Approximate values from a learned model (not calculations)

crystal  symmetry  case  theory  remark  E$_{vac}$ − E$_{VBM}$ [eV]
ZrSi$_2$N$_4$(10$\bar{1}$1) surface  R$\bar{3}$m  from the bulk band edges  ML-DFT-HSE06  -  6.25
monoclinic KErW$_2$O$_8$(10$\bar{1}$) surface  -  from the bulk band edges  ML-DFT-HSE06  4f levels left out  8.37
Ag$_4$UO$_5$(101) surface  I4/m  from the bulk band edges  ML-DFT-HSE06  -  6.02
chalcopyrite MgSiSb$_2$(110) surface  -  from the bulk band edges  ML-r2SCAN+rVV10  -  4.92
MnI(10$\bar{1}$0) surface  P6$_3$mc  from the bulk band edges  ML-DFT-HSE06  -  6.32
BaHg$_2$O$_2$(116) surface  I4$_1$/amd  from the bulk band edges  ML-DFT-HSE06  -  5.05
Mg$_2$Ta$_2$O$_7$(010) surface  P2$_1$/c  from the bulk band edges  ML-DFT-r2SCAN  -  7.09
SnAsO3F  R-3m  (11-20) surface, from the bulk band edges  ML-r2SCAN+rVV10  -  6.57
PbCO$_3$(0001) surface  P3$_2$21  from the bulk band edges  ML-DFT-r2SCAN  -  6.13
LaDySe$_3$(110) surface  Pnma  from the bulk band edges  ML-r2SCAN+rVV10  4f levels left out  5.37
KNaGdScS$_4$(11$\bar{2}$) surface  P2$_1$/c  from the bulk band edges  ML-DFT-r2SCAN  -  5.15
Sr$_4$Hf$_2$NO$_7$(11$\bar{2}$0) surface  P3m1  from the bulk band edges  ML-DFT-HSE06  -  3.19
Nd$_2$Cr$_3$Cu$_2$O$_{14}$(001) surface  Pba2  from the bulk band edges  ML-r2SCAN+U  4f levels left out  7.85
alpha-MnSO$_4$(011) surface  -  from the bulk band edges  ML-r2SCAN+U  -  7.54
Mg$_4$Sc$_3$CN$_7$(301) surface  P2$_1$  from the bulk band edges  ML-DFT-HSE06  -  4.20
ordered Ga$_{0.125}$Al$_{0.875}$Sb(10$\bar{1}$2) surface  P3m1  from the bulk band edges  ML-r2SCAN+rVV10  -  4.94
Pb2BiIn3S8  C2/m  (20-1) surface, from the bulk band edges  ML-r2SCAN+rVV10  -  5.22
AsPO$_4$(101) surface  Pnma  from the bulk band edges  ML-r2SCAN+rVV10  -  8.77
CsLi3Se2  C2/m  (710) surface, from the bulk band edges  ML-r2SCAN+rVV10  -  4.30
Sc2U2TiFeO11  P1  (100) surface, from the bulk band edges  ML-DFT-HSE06  -  5.19
Y$_2$ZnPtO$_6$(210) surface  P2$_1$/c  from the bulk band edges  ML-DFT-HSE06  -  6.55
PbGe$_2$O$_6$(11$\bar{1}$) surface  C2/c  from the bulk band edges  ML-DFT-HSE06  -  9.27
ZrCuGeO$_5$(11$\bar{2}$0) surface  P31m  from the bulk band edges  ML-DFT-HSE06  -  7.94
TmBi$_2$O$_4$Cl(001) surface  P4/mmm  from the bulk band edges  ML-DFT-HSE06  4f levels left out  7.45